Rough figures, taken from calculations and perturbed at random

Si on the Zr sublattice and N at a site normally held by O on neighbouring sites in m-ZrO2 was studied in approximate HSE06, where its neutral binding energy equals 0.46 eV.

Lithium replacing an aluminum atom in wurtzite AlN [P63mc] was studied in approximate HSE06, where its ε(+1/0) − E_V equals 0.3 eV.

Within approximate HSE06, the N_O-Ta_Hf complex in HfO2 [Pca21] (remark: some electrons of N_O–Ta_Hf(-4) may be the host's own; some electrons of N_O–Ta_Hf(-5) may be the host's own; N_O–Ta_Hf(-5) may not be converged) is found to have a -4/-5 charge-state transition energy above the VBM of 5.73 eV.

The nearest-neighbour pair of C on the Ga sublattice and Ge occupying one Ga site in wurtzite GaN was studied in approximate HSE06, where its transition level above valence band (+2/+1) equals 2.81 eV.

Ca at an Al site paired with Ca at an Al site in α-Al2O3 [R-3c] was studied in approximate HSE06 (remark: the host may rearrange around Ca_Al–Ca_Al(+1)), where its reaction energy gain for Ca_Al(0) + Ca_Al(+1) → Ca_Al–Ca_Al(+1) equals 1.11 eV.